Estimated by a model fitted to DFT

With ML-estimated HSE06 hybrid DFT, we obtain for a nearest-neighbor Na_i–V_O pair in hafnium(IV) oxide (#29) (remark: shallow levels aren't counted) a (3-/-) level relative to the valence band maximum of 5.82 eV.
With ML-HSE06 hybrid DFT, we obtain for B on Si's site next to Sn on C's site in 4H-SiC (P63mc) (remark: shallow levels aren't counted) a (0/+) level relative to the valence band maximum of 0.95 eV.